| Compound | Space group | Theory | Remark | Result |
|---|---|---|---|---|
| H15C19NO8(1 0 0) surface | Pmc2_1 | ML-r2SCAN+rVV10 | - | surface energy per unit area 0.15 J m⁻² |
| NbSe2/1L MoTe2 junction | - | ML-r2SCAN+rVV10 with HSE06 band edges | this method failed a lab check | electron Schottky barrier 1.37 eV |